| Formula | Space group | Method | Remark | Predicted band gap [eV] |
|---|---|---|---|---|
| Sr2B12H12 | Fm-3 | ML-HSE | - | 6.12 |
| NiCdY₄S₃ | Cmcm | ML-HSE | - | 0.00 |
| Zr₂As₇Rh₃Se₁₁ | R3̄m | ML-HSE | - | 0.22 |
| Ge₃SbTe₆ | P2₁/m | ML-HSE | - | 0.00 |
| La7Ti21Ge2N36 | P-43m | ML-HSE | - | 0.00 |
| Sb₁₀H₆Br₂ | Pnma | ML-HSE | - | 1.10 |
| Sm₂SiSeS₂ | I4/mmm | ML-HSE | 4f levels left out | 0.00 |
| GeLaCrSe3 | Cmcm | ML-HSE | - | 0.00 |
| Zn₄Te₃S | P4̄3m | ML-HSE | - | 2.00 |
| Cs2CaSnCl6 | P4 | ML-HSE | - | 3.85 |
| MnTi5N6 | C2/m | ML-HSE | - | 0.00 |
| OsCd₂O₆ | P4₂/mnm | ML-HSE | - | 1.41 |
| ScPtF₆ | P1̄ | ML-GW (G₀W₀@HSE06) | - | 5.30 |
| Li3MnPdSe6 | C2 | ML-HSE | - | 0.13 |
| Tl₂Te₃S₃ | Imma | ML-HSE | - | 0.30 |
| Sn₂Al₃LaCa₂O₁₂ | I4₁/acd | ML-HSE | - | 5.26 |